Approximate values: calculated results with some random noise added.

The short answer is that the approximate r2SCAN+rVV10 interface separation energy for Fm-3m Rb2TeCl6(111) on P63mc InN(0001)A is 0.84 J/m^2.
In approximate r2SCAN+rVV10, the work of interfacial separation per unit area associated with Ta(110) on B-terminated HfB2(0001) (remark: this method failed its lab check) is 7.62 J/m^2.
Method: approximate r2SCAN+rVV10; property: work of interfacial separation per unit area; structure: Pb(111) on AlF3(01−12) (remark: this method failed a lab check: a work of adhesion's change between two substrates); value: about 0.33 J/m^2.
Within the approximate r2SCAN+rVV10 approximation, the separation work for 2L-CrPS4 (remark: this method failed a lab check: work of separation) takes the value about 0.7 J/m^2.
In this work, the interface separation energy for an Ir2P(110)/Co2FeAl(110) stack at the approximate r2SCAN+rVV10 level is about 4.7 J/m^2.
The interface separation energy obtained with approximate r2SCAN+rVV10 for a Hf(10-11)/ferroelectric orthorhombic HfO2(110) stack (remark: this method failed a lab check: work of separation) is 2.7 J/m^2.
Estimated interface separation energy for a rhombohedral MoS2(0001)/Al5C3N(0001) stack (approximate r2SCAN+rVV10): about 1.0 J/m^2.
Going by approximate r2SCAN+rVV10, the interface separation energy for a SrBi2Ta2O9(110)/hexagonal MoS2(0001) stack should be about 0.88 J/m^2.
Evaluating the interface separation energy for a BaSnO3(100)/tetragonal ZrO2(001) stack with approximate r2SCAN+rVV10 gives about 1.5 J/m^2.
Next is Fe(110) on LiGaO2(010) (remark: this method failed a lab check: a work of adhesion's change between two substrates), where approximate r2SCAN+rVV10 puts the work of interfacial separation per unit area at 2.2 J/m^2.
In the case of a Sc2C(0001)/YRh2(111) stack, the interface separation energy from approximate r2SCAN+rVV10 is 2.4 J/m^2.
System: P42/mnm MgF2(110) on C2/m Lu2Si2O7(010); functional: approximate r2SCAN+rVV10; interface separation energy: about 1.1 J/m^2.
At the approximate r2SCAN+rVV10 level, the interface separation energy for a Pt2B(0001)/Zr(0001) stack is about 4.22 J/m^2.
The short answer is that the approximate r2SCAN+rVV10 work of interfacial separation per unit area for Sb(0001) on NiSi2(110) is about 0.94 J/m^2.
We report the approximate r2SCAN+rVV10 interface separation energy for a Tm(0001)/PdCoO2(01-12) stack as about 4.48 J/m^2.
The short answer is that the approximate r2SCAN+rVV10 work of interfacial separation per unit area for Pb(001) on N-terminated ε-TaN-structured TaN(11−21) is about 1.24 J/m^2.
In approximate r2SCAN+rVV10, the work of interfacial separation per unit area associated with Pt(001) on rutile-structured TiO2(101) (remark: this method failed a lab check: a work of adhesion's change between two substrates) is 1.3 J/m^2.
At the approximate r2SCAN+rVV10 level, the separation work for bilayer SrBi2O4 is about 0.7 J/m^2.
